Approximate values: calculated results with some random noise added.

When an Ag3Sn(001) (Pmmn)/YSi2(103) (I41/amd) stack is treated with approximate r2SCAN+rVV10, the work of separation is 0.71 J/m².
The approximate r2SCAN+rVV10 value of the work of separation for Pt(001) in contact with tetragonal zirconia-structured HfO2(001) (remark: this method failed a lab check: a work of adhesion's change between two substrates) is 1.05 J/m².
When Pm-3n V3Sb(100) on Ibam V6Si5(010) is treated with approximate r2SCAN+rVV10, the work of separation is about 4.54 J/m².
Property: work of separation; system: a MgF2(100) (P42/mnm)/RaF2(110) (Fm-3m) stack; approximate r2SCAN+rVV10 value: about 0.6 J/m².
Next is a GdInO3(10-10) (P63cm)/BP(100) (F-43m) stack, where approximate r2SCAN+rVV10 puts the work of separation at 2.68 J/m².
The approximate r2SCAN+rVV10 result for the work of separation of a W(110) (Im-3m)/CoAl(110) (Pm-3m) stack is about 5.54 J/m².
Turning to I41/amd YSi2(001) on Pm-3m NbIr3(100), the approximate r2SCAN+rVV10 work of separation amounts to 6.41 J/m².
According to approximate r2SCAN+rVV10, the work of separation for an Al2O3(0001) (R-3c)/Y2SiO5(11-1) (C2/c) stack equals 1.26 J/m².
Checked the approximate r2SCAN+rVV10 work of separation for R-3 ZnSnF6(01-12) on Pbca ZnAs(001) and got 0.92 J/m².
